compound, functional, remark, separation work [J/m²]
"P63/mmc PdTe(10-10) on Fm-3m Ir(100), fit 3", ML-r²SCAN+rVV10, this method failed a lab check, 2.86
Pm-3m Pd3Sn(111) on Fm-3m CaSe(100), ML-r²SCAN+rVV10, this method failed a lab check, 0.96
Pm-3m SrZrO3(110) on I4/mmm Ca4Bi2O(001), ML-r²SCAN+rVV10, this method failed a lab check, 0.93
film of ScSi (001) (Cmcm) on Pt (111) (Fm-3m), ML-r²SCAN+rVV10, this method failed a lab check, 4.40